These calculated values have been blurred a little, so none is exact

approximate HSE06 run on GeO2, substitutional N on the O sublattice diffusing with a O vacancy, q = -1, α-quartz (remark: At the highest saddle the closed shell isn't the lowest electronic state) finished: migration enthalpy (in all three dimensions) = 2.95 eV
approximate r2SCAN run on fluorite CaF2, mobile interstitial Mg in charge state +2 finished: energy barrier for diffusion (excluding formation) (in all three dimensions) = 2.71 eV
approximate r2SCAN run on GaAs (space group F-43m), interstitial Be atoms in the +2 charge state, zinc-blende finished: long-range migration barrier (in all three dimensions) = 0.3 eV
approximate HSE06 run on YF3 (space group Pnma), As_i [-1], orthorhombic finished: migration barrier (in all three dimensions) = 0.83 eV
approximate r2SCAN run on wurtzite BeO, P_int^+5 (remark: In r2SCAN another form that isn't compact lies up to 0.1 eV below the one that the barrier counts from) finished: energy barrier for diffusion (excluding formation) (within the (0 0 1) plane) = 3.08 eV
approximate r2SCAN run on BN (space group P63/mmc), O migration by the interstitial mechanism, hexagonal, charge -2 finished: diffusion barrier (within the (0 0 1) plane) = 0.14 eV
approximate HSE06 run on HfO2 (space group P21/c), migration of interstitial molybdenum, monoclinic, charge +2, unpaired electrons: 2 finished: migration enthalpy (along [1 0 1]) = 2.73 eV
approximate r2SCAN run on TiO2 (space group P42/mnm), O-site S with an adjacent O vacancy, q = +2, rutile finished: diffusion barrier (within the (0 0 1) plane) = 1.17 eV
approximate r2SCAN run on ZnO, Al on Zn moving with a neighbouring V_Zn carrying total charge -1, wurtzite finished: energy barrier for diffusion (excluding formation) (within the (0 0 1) plane) = 1.92 eV
approximate r2SCAN run on Co, W substituting Co and migrating via a Co vacancy, hcp finished: energy barrier for diffusion (excluding formation) (in all three dimensions) = 1.1 eV
approximate r2SCAN run on tetragonal ZrO2, interstitial Cl, q = +1 (remark: r2SCAN's barrier changed by -1.27 eV from the smaller supercell to the larger, so it may not be converged in the cell's size; With this defect the whole of the smaller supercell can distort from the tetragonal structure, and fall in r2SCAN by 1.2 eV) finished: long-range migration barrier (within the (0 0 1) plane) = 1.17 eV
approximate r2SCAN run on SiC (space group P63mc), La(i)^+3, 4H finished: kinetic barrier to long-range diffusion (within the (0 0 1) plane) = 2.81 eV
approximate r2SCAN run on La2O3 (space group P-3m1), interstitial W atom [+2], hexagonal finished: migration enthalpy (within the (0 0 1) plane) = 1.89 eV
approximate r2SCAN run on Sc2O3 (space group Ia-3), Ar on interstitial sites in charge state 0, bixbyite finished: migration barrier (in all three dimensions) = 2.62 eV
approximate r2SCAN run on zinc-blende InP, He in interstitial configuration [0] finished: energy barrier for diffusion (excluding formation) (in all three dimensions) = 0.41 eV
approximate r2SCAN run on GaN (space group P63mc), Mg interstitial with charge +2, wurtzite finished: energy barrier for diffusion (excluding formation) (in all three dimensions) = 1.93 eV
approximate r2SCAN run on BAs, C interstitial in the 0 charge state, zinc-blende, unpaired electrons: 2 (remark: If the spin changes on the way, to 0 unpaired electrons, the barrier in r2SCAN could be as low as 0.84 eV; If the spin changes on the way, to 0 unpaired electrons, the barrier in HSE06 could be as low as 0.78 eV) finished: migration barrier (in all three dimensions) = 1.27 eV
approximate HSE06 run on zinc-blende ZnS, Ga interstitial, q = +3 finished: long-range migration barrier (in all three dimensions) = 2.18 eV
approximate r2SCAN run on WC-type TaN, Au substituting Ta and migrating via a Ta vacancy finished: migration energy (within the (0 0 1) plane) = 3.37 eV
approximate r2SCAN run on ZnSe (space group F-43m), diffusing Na interstitials [+1], zinc-blende finished: migration barrier (in all three dimensions) = 1.09 eV
approximate HSE06 run on Si, S atom at an interstitial site in the 0 charge state, diamond-cubic finished: energy barrier for diffusion (excluding formation) (in all three dimensions) = 1.7 eV